Output of a DFT surrogate

crystal & space group & case & method & result \\
\hline
AcLaNa2Te4 & P2/m & (121) surface plane & an ML model of the study of adsorption in HSE06 (starting from r2SCAN's structures) & adsorption energy of OH by HSE06 0.37 eV \\
Zr2SrN2S2 & Amm2 & (011) surface plane & an ML model of the study of adsorption in HSE06 (starting from r2SCAN+rVV10's structures) & adsorption energy of S by HSE06 -0.53 eV \\
Zr2TiGeO8 & P32 & (02-21) surface & ML-RPBE & adsorption energy of N by RPBE 2.09 eV \\
Pd2Y6S & P21/c & (10-2) surface plane & an ML model of the study of adsorption in HSE06 (starting from r2SCAN's structures) & adsorption energy of CO by HSE06 -2.99 eV \\
NiMg3Ge2 & I4132 & (100) surface plane & ML-RPBE & adsorption energy of N by RPBE 0.08 eV \\
InAgPd14CsSe2 & P3 & (0001) surface plane & ML-r2SCAN & adsorption energy of H by r2SCAN -0.19 eV \\
Sr4Zn3Ga & Pm & (011) surface & ML-r2SCAN & adsorption energy of CO by r2SCAN -1.30 eV \\
ordered Al0.5Ga0.5Si2 & C2/m & (010) surface plane & ML-r2SCAN & adsorption energy of S by r2SCAN -1.48 eV \\